Learned estimates of DFT results for possibly hypothetical materials.

| Compound | Space group | Theory | Largest spin moment within a sphere [μB] |
|---|---|---|---|
| Al2Co2Ga2O | C2/m | ML-DFT (r2SCAN) | 0.82 |
| orthorhombic Fe4Sr2AsP3 | Amm2, No. 38 | ML-DFT (r2SCAN) | 2.60 |
| orthorhombic GdI3 | Cmcm, No. 63 | ML-r²SCAN+rVV10 | 7.06 |
| tetragonal Mn5CrW2B2 | P4/mbm, No. 127 | ML-DFT (r2SCAN) | 1.98 |
| tetragonal Mg4Mn5Cr2Co2B4Mo10 | I4/mmm, No. 139 | ML-DFT (r2SCAN) | 2.96 |
| FeZn3As8 | R-3 | ML-DFT (r2SCAN) | 1.91 |
| BaCoTe2F12 | C2/c | ML-DFT (r2SCAN) | 2.61 |
| orthorhombic W2ReF12 | Pcca, No. 54 | ML-r²SCAN+U+rVV10 | 1.42 |
| trigonal CoLaBa | P-3m1, No. 164 | ML-DFT (r2SCAN) | 0.69 |
| tetragonal VO9K4P2 | P4/ncc, No. 130 | ML-r²SCAN+U | 0.71 |
| Sr3CuGe3 | C2/m | ML-DFT (r2SCAN) | 0.12 |
| monoclinic IrZnBaO5 | C2/c, No. 15 | ML-DFT (r2SCAN) | 1.00 |
| orthorhombic CuY4Te | Pnma, No. 62 | ML-DFT (r2SCAN) | 0.10 |
| monoclinic MoHf2Ca3O9 | C2/m, No. 12 | ML-r²SCAN+U | 1.11 |
| BaFeRuS6 | P312 | ML-r²SCAN+U | 2.23 |
| tetragonal Mn2GeO2F2 | P-4m2, No. 115 | ML-DFT (r2SCAN) | 4.07 |